Estimated by a model fitted to DFT

estimated r²SCAN+rVV10 predicts that dihafnium silicide (211) on top of ruthenium aluminide (100) has a work of separation of 5.94 J/m².
estimated r²SCAN+rVV10 predicts that Pm-3m TiRu(111) on Pnma Sr2Sn(100) (remark: this method failed a lab check: work of separation) has a work of separation of 2.08 J/m².